Values estimated by a neural network for known or invented materials.

Task: estimate the ML-r2SCAN+rVV10 result for P63/mmc MoS2(0001) on F-43m CdS(110).
Answer: minimum distance across the interface d_min 3.30 Å

Q: What does ML-r2SCAN+rVV10 give for BeZn2HgSe2S2 (P-3m1)?
A: The electron eff. mass (ab plane) is 0.159 mₑ.

Task: estimate the ML-DFT (r2SCAN) result for CaLa5Pt6 (Immm, No. 71).
Answer: predicted energy gap including spin-orbit interaction 0.00 eV

Task: estimate the ML-DFT (r2SCAN) result for Gd2Pt2O7 (Fd-3m).
Answer: electron density-of-states effective mass 2.00 mₑ

Task: estimate the ML-r2SCAN and r2SCAN+rVV10 result for Mg2Ge2AsP3 (C2, No. 5).
Answer: ionic dielectric constant 2.05

Task: estimate the ML-DFT (r2SCAN) result for Ir2Ag5Si4 (P2/m, No. 10).
Answer: ε2^inter(3 eV) 13.3

Q: What does ML-r2SCAN+rVV10 shifted to the HSE06 gap give for Y2H2I3Cl (P3m1, No. 156)?
A: The energy at which direct absorption first reaches 1 per micrometre is 4.03 eV.

Q: What does ML-DFT (r2SCAN) give for Ag4Mo5O17 (P-1, No. 2)?
A: The frequency of the most intense IR-active phonon is 684 cm-1.